Crystal  Symmetry  System  Method  Remark  Result
a-Sc20Si23Te45Se12 (at.%)  -  -  ML-r2SCAN+rVV10  a learned potential made the glass  density 4.27 g/cm3
Sb  R-3m  dilute Cr solute  ML-r2SCAN+rVV10  -  impurity solution energy relative to its pure element 1.01 eV
Y3In2AsS7  C2/m  at 300 K  ML-r2SCAN+rVV10  -  phonon thermal conductivity of the isotopically pure crystal 1.45 W m-1 K-1
Cs2VPu3O12  R-3m  -  ML-r2SCAN+U  -  E_f -2.59 eV atom⁻¹
a-Ge7Si10Te68Se15 (at.%)  -  -  ML-r2SCAN+D3  a learned potential made the glass  formation energy per atom 0.00 eV atom⁻¹
V3Si on 4H-SiC(0001)  -  -  ML-r2SCAN  -  interface energy per unit area 2.05 J/m2
Li2HfO3  C2/c  -  ML-r2SCAN  -  optical permittivity ε_opt 3.71
SrMn2As2  I4/mmm  neutral Sr vacancy, Sr-rich  ML-r2SCAN  -  E_f 3.34 eV
Ba3Pt2ZrO9  P63/mmc  -  ML-r2SCAN  -  orientation-averaged linear expansion coefficient α(300 K) 8.6 ppm/K
CuSe2 (010) [Pnnm] on a Cu3NbS4 (110) [P-43m] substrate  -  -  ML-r2SCAN+rVV10  this method failed a lab check  work of separation 0.59 J/m2
GaSb/InAs1−xPx (x = 0.5), coherently strained to (001)-oriented InP  -  -  ML-HSE06+SOC  this method failed a lab check  valence band offset of the first layer with respect to the second layer 0.96 eV
MgPb(BiO3)2  R-3  Mg and Pb on each other's sites, charge: 0  ML-r2SCAN  -  antisite pair formation energy (nearby sites) 0.54 eV
a-Ge31Te14Se55 (at.%)  -  -  ML-r2SCAN+rVV10  a learned potential made the glass  formation energy per atom -0.14 eV atom⁻¹
In0.8125Al0.1875As0.8125P0.1875/Al0.625Ga0.375As0.4375Sb0.5625, coherently strained to (001)-oriented InP  -  -  ML-HSE06+SOC  this method failed a lab check  valence band offset of the first layer with respect to the second layer -0.32 eV
film of Zr5Te4 (110) [I4/m] on AlInP2 (001) [P-4m2] [zincblende (100)]  -  -  ML-r2SCAN+rVV10 with HSE06 band edges  this method failed a lab check  electron barrier height 1.11 eV
YSc2Ga4(213) surface  I4/mmm  -  ML-r2SCAN  -  surface energy γ 1.27 J/m2
InSb31O48  P1  -  ML-HSE06  -  estimated VBM–CBM gap 3.05 eV
Ca2ZrPdPt2Au3  P3m1  -  ML-PBEsol  -  shear modulus 39.5 GPa
InxAl1−xAs (x = 0.4375)/Al0.1875Ga0.8125As0.3125P0.6875, coherently strained to (001)-oriented GaP  -  -  ML-HSE06+SOC  this method failed a lab check  conduction band offset of the second layer with respect to the first layer 0.34 eV
TaCr2/CdS (0001) stack  -  -  ML-r2SCAN  -  interface energy per unit area 0.38 J/m2
Ge1−xSnx (x = 0.125)/Si1−xGex (x = 0.21875), coherently strained to (001)-oriented Si0.28125Ge0.71875  -  -  ML-HSE06+SOC  this method failed a lab check  valence band offset of the first layer with respect to the second layer 0.83 eV
Al(111) on SrO-ended SrTiO3(001) (cubic perovskite structure)  -  -  ML-r2SCAN+rVV10  this method failed a lab check  work of separation 0.92 J/m2
Ra2NiNpO6  Fm-3m  -  ML-r2SCAN+U  -  B0 122 GPa
MnSiWO6  Cmmm  -  ML-r2SCAN, with HSE06's ε∞  -  static relative permittivity 26.9
amorphous Zn69Si17Ni14 oxide  -  -  ML-r2SCAN  a learned potential made the glass  ε(0) 10.8
RbCrP2Se4S3  C2  -  ML-r2SCAN+rVV10  -  electron effective mass 3.6 m_0
HfRh3/AlN (10-10) stack  -  -  ML-r2SCAN with HSE06 band edges  this method failed a lab check  electron barrier height 2.95 eV
amorphous As70La22Sr8 oxynitride with 34% N  -  -  ML-HSE06  a learned potential made the glass  estimated bandgap energy with band tails included 3.55 eV
U2Co6AgS13  I-42m  -  ML-r2SCAN  -  estimated VBM–CBM gap 0.00 eV
La4AgGa3(001) surface  P4/mmm  -  an ML model of the study of adsorption in HSE06+D4 (starting from r2SCAN's structures)  -  hydrogen adsorption energy E_ads at the HSE06-D4 level -0.72 eV
GaAs/GaAs, coherently strained to (001)-oriented AlAs0.4375P0.5625  -  -  ML-HSE06+SOC  this method failed a lab check  conduction band offset of the second layer with respect to the first layer 0.00 eV
1L GaTe contacted by Tl (10-10)  -  -  ML-r2SCAN+rVV10 with HSE06 band edges  this method failed a lab check  electron barrier height 0.39 eV